Machine-learning estimates, not calculations

When RbN₃(101)/LuVO₄(110) is calculated with estimated r²SCAN+rVV10, the ideal work of separation (W_sep) is 0.61 J/m². When I41/amd WB(112) on P4/nmm SnO(001) is calculated with estimated r²SCAN+rVV10 (remark: this method failed a lab check: work of separation), the ideal work of separation (W_sep) is 1.19 J/m². When c-BN(110)/Li₂CeP₂(0001) is calculated with estimated r²SCAN+rVV10, the ideal work of separation (W_sep) is 0.88 J/m². We ran estimated r²SCAN+rVV10 on La(001) deposited on LaAlO₃(101̄4) (rhombohedral perovskite type) (remark: this method failed a lab check: a work of adhesion's change between two substrates) and found that its separation work is 1.52 J/m². When Fm-3m Ar(100) on Ima2 Sr2In2O5(100) is calculated with estimated r²SCAN+rVV10, the ideal work of separation (W_sep) is 0.14 J/m². We ran estimated r²SCAN+rVV10 on WC(101̄0)/RbCaF₃(110) (remark: this method failed a lab check: work of separation) and found that its ideal work of separation (W_sep) is 0.56 J/m². We ran estimated r²SCAN+rVV10 on Na(110)/CdSnAs₂(110) (remark: this method failed a lab check: work of separation) and found that its ideal work of separation (W_sep) is 1.2 J/m². We ran estimated r²SCAN+rVV10 on VTc(100)/ZnIn₂Te₄(100) (remark: this method failed a lab check: work of separation) and found that its ideal work of separation (W_sep) is 2.47 J/m². When Im-3m Na(110) on Fm-3m NdTe(100) is calculated with estimated r²SCAN+rVV10, the ideal work of separation (W_sep) is 0.49 J/m². When rhombohedral GeTe(112̄0)/TcP₃(100) is calculated with estimated r²SCAN+rVV10, the ideal work of separation (W_sep) is 0.9 J/m². We ran estimated r²SCAN+rVV10 on Ni₃B(010)/CaF₂(111) (remark: this method failed a lab check: work of separation) and found that its ideal work of separation (W_sep) is 0.87 J/m². When Ta₂C(011̄1)/FePt(100) is calculated with estimated r²SCAN+rVV10, the ideal work of separation (W_sep) is 5.02 J/m². When Fm-3m PaAs(100) on Pm-3m LuMg(100) is calculated with estimated r²SCAN+rVV10, the ideal work of separation (W_sep) is 2.2 J/m². When fcc Co(110)/ScNi₂(100) is calculated with estimated r²SCAN+rVV10, the ideal work of separation (W_sep) is 4.17 J/m². We ran estimated r²SCAN+rVV10 on Zn(0001) deposited on ZnF₂(110) (rutile type) (remark: this method failed a lab check: a work of adhesion's change between two substrates) and found that its separation work is 0.5 J/m². We ran estimated r²SCAN+rVV10 on BaI₂(100)/ZnGeN₂(010) and found that its ideal work of separation (W_sep) is 0.48 J/m². We ran estimated r²SCAN+rVV10 on ZrSi(001)/Sc₂S₃(001) (remark: this method failed a lab check: work of separation) and found that its ideal work of separation (W_sep) is 1.73 J/m². We ran estimated r²SCAN+rVV10 on AlGaAs₂(001) [zincblende (100)]/ZnIn₂Se₄(100) and found that its ideal work of separation (W_sep) is 0.66 J/m². We ran estimated r²SCAN+rVV10 on ErSb(100)/ZrSi(010) and found that its ideal work of separation (W_sep) is 1.38 J/m². When R3m GeTe(11-20) on Pm-3m SrZrO3(100) is calculated with estimated r²SCAN+rVV10, the ideal work of separation (W_sep) is 0.65 J/m². We ran estimated r²SCAN+rVV10 on TiAl(001)/SrWO₄(101) (remark: this method failed a lab check: work of separation) and found that its ideal work of separation (W_sep) is 1.39 J/m². We ran estimated r²SCAN+rVV10 on SrTe(100)/ε-GaSe(0001) and found that its ideal work of separation (W_sep) is 0.26 J/m². When Ti₃Ge(101)/ScPdSb(110) is calculated with estimated r²SCAN+rVV10 (remark: this method failed a lab check: work of separation), the ideal work of separation (W_sep) is 2.43 J/m². We ran estimated r²SCAN+rVV10 on Fm-3m Th(111) on Fm-3m Cu(111) and found that its ideal work of separation (W_sep) is 3.03 J/m². We ran estimated r²SCAN+rVV10 on MnIr(110)/Na₂Te(110) (remark: this method failed a lab check: work of separation) and found that its ideal work of separation (W_sep) is 1.23 J/m². We ran estimated r²SCAN+rVV10 on P4/mmm BaNb4O6(001) on I-4 Ni3P(110) and found that its ideal work of separation (W_sep) is 1.62 J/m². When HoS(100)/Co₂MnSi(110) is calculated with estimated r²SCAN+rVV10, the ideal work of separation (W_sep) is 1.94 J/m². We ran estimated r²SCAN+rVV10 on ZrGeO₄(112)/ZrSiO₄(100) and found that its ideal work of separation (W_sep) is 1.77 J/m². When Ni₂In₃(101̄0)/YbHg(110) is calculated with estimated r²SCAN+rVV10, the ideal work of separation (W_sep) is 2.33 J/m². When SrTl(110)/tetragonal PbTiO₃(100) is calculated with estimated r²SCAN+rVV10 (remark: this method failed a lab check: work of separation), the ideal work of separation (W_sep) is 1.59 J/m². We ran estimated r²SCAN+rVV10 on LaCu₂(0001)/InAs(111)A (remark: this method failed a lab check: work of separation) and found that its ideal work of separation (W_sep) is 1.93 J/m². We ran estimated r²SCAN+rVV10 on Fm-3m Ni(111) on I41/amd ThCl4(101) (remark: this method failed a lab check: work of separation) and found that its ideal work of separation (W_sep) is 0.75 J/m².